{"formula": "cubic PbSr3O4", "sg": "Pm-3m", "xc": "ML-HSE", "predicted E_g [eV]": 2.0}
{"formula": "SrGeN2", "sg": "Pnma", "xc": "ML-HSE", "predicted E_g [eV]": 3.1}
{"formula": "orthorhombic samarium oxymolybdate (Sm2MoO6)", "sg": "Pca2_1", "xc": "ML-HSE", "remark": "4f levels left out", "predicted E_g [eV]": 3.9}
{"formula": "SrCaMg2Si2", "sg": "P-3m1", "xc": "ML-HSE", "predicted E_g [eV]": 0.0}
{"formula": "(BrF2)(AsF6)", "sg": "C2/c", "xc": "ML-HSE", "predicted E_g [eV]": 5.2}
{"formula": "monoclinic NbNiCsO2F4", "sg": "C2", "xc": "ML-HSE", "predicted E_g [eV]": 4.8}
{"formula": "monoclinic Zn2MgTe2Se", "sg": "Pc", "xc": "an ML model of an optimally tuned hybrid with spin-orbit coupling", "predicted E_g [eV]": 3.0}
{"formula": "orthorhombic Er4Se4S3", "sg": "Amm2", "xc": "ML-DD-r2SCANH", "remark": "4f levels left out", "predicted E_g [eV]": 1.8}
{"formula": "orthorhombic CuRbH2", "sg": "Fddd", "xc": "ML-HSE", "predicted E_g [eV]": 2.5}
{"formula": "cubic CdCa3Se4", "sg": "P-43m", "xc": "ML-HSE", "predicted E_g [eV]": 3.2}
{"formula": "tetragonal Ti2HfBeMg2Lu2O12", "sg": "I4_1/acd", "xc": "ML-GW (G₀W₀@r2SCAN)", "predicted E_g [eV]": 5.5}
{"formula": "orthorhombic Ac3SbO6", "sg": "Amm2", "xc": "ML-HSE", "predicted E_g [eV]": 3.5}
{"formula": "tetragonal Bi4Sn6Ac2AsP", "sg": "P-42m", "xc": "ML-HSE", "predicted E_g [eV]": 0.0}
{"formula": "rhombohedral Ti3CrTe6", "sg": "R-3", "xc": "ML-HSE", "predicted E_g [eV]": 0.0}
{"formula": "orthorhombic Cu4GeO6", "sg": "C222", "xc": "ML-HSE", "predicted E_g [eV]": 3.2}
{"formula": "tetragonal MgHf2Si12Te17", "sg": "P-42m", "xc": "ML-HSE", "predicted E_g [eV]": 0.6}
{"formula": "orthorhombic ScNiBaS3", "sg": "Cmcm", "xc": "ML-HSE", "predicted E_g [eV]": 1.2}
{"formula": "tetragonal CaZrP2O8", "sg": "I-4m2", "xc": "ML-DD-RSH-CAM with spin-orbit coupling", "predicted E_g [eV]": 8.1}
{"formula": "Na3Ba2USe6", "sg": "C2/m", "xc": "ML-HSE", "predicted E_g [eV]": 2.3}
{"formula": "triclinic K4TeAs2", "sg": "P-1", "xc": "ML-HSE", "predicted E_g [eV]": 1.0}
{"formula": "C2H13B11RbNO", "sg": "C2/m", "xc": "ML-HSE", "predicted E_g [eV]": 5.8}
{"formula": "tetragonal Ca27SO53", "sg": "I4mm", "xc": "ML-HSE", "predicted E_g [eV]": 4.8}
{"formula": "tetragonal Ga4Zn5Al6Si5N20", "sg": "I-42m", "xc": "ML-G0W0 with spin-orbit coupling", "predicted E_g [eV]": 4.6}
{"formula": "triclinic Mg2BiYO6", "sg": "P-1", "xc": "ML-HSE", "predicted E_g [eV]": 3.3}